ML estimates for possibly hypothetical materials (not simulated directly)

We ran ML-r2SCAN on Cu₃PS₂Se₂ (C2) and found that its ε_∞ (r2SCAN) is 11.0. We ran ML-HSE06 on Cr3Ti2S6 (R-3) and found that its predicted band gap E_g is 0.26 eV. When a cobalt substitutional on rhodium in CuRhO₂ (copper rhodium oxide) (R3̄m) is calculated with ML-r2SCAN with HSE06 band edges (remark: further charges may be stable), the (0/1-) defect level above the top of the valence band is 1.38 eV. When Ba3LaSc2Cu6O14 (Fmm2) is calculated with ML-r2SCAN, the predicted band gap E_g is 0.00 eV. When Mo in dilute solid solution in Ca (Im3̄m) is calculated with ML-r2SCAN, the solution energy E_sol (elemental solute reference) is 1.84 eV. When Ir(111) on YVO₄(100) is calculated with ML-r2SCAN+rVV10 with HSE06 band edges, the n-type SBH is 0.74 eV. We ran ML-r2SCAN+rVV10 with HSE06 band edges on WS₂ monolayer supported on Ir(111) (remark: this method failed a lab check) and found that its n-type SBH is 0.86 eV. When ErSbSc₃Te (Pmc2₁) is calculated with ML-r2SCAN, the G-modulus is 41.9 GPa. We ran ML-PBE0 on Li4TlBiO6 (P2/c) and found that its predicted band gap E_g is 3.35 eV. We ran ML-HSE06 on the (0001) face of SnBr₂ (tin bromide) (P3̄m1) (from the bulk band edges) and found that its IP is 6.39 eV. We ran ML-r2SCAN with hybrid band edges on the a-Si₀.₇La₀.₃O₁.₁₃N₀.₄₈/SiGe₃ insulator-semiconductor interface (remark: a learned potential made the glass; this method failed a lab check) and found that its conduction band offset E_c(Si₀.₇La₀.₃O₁.₁₃N₀.₄₈) − E_c(SiGe₃) is 2.81 eV. When Sn in dilute solid solution in Mo (Im3̄m) is calculated with ML-r2SCAN, the solution energy E_sol (elemental solute reference) is 0.58 eV.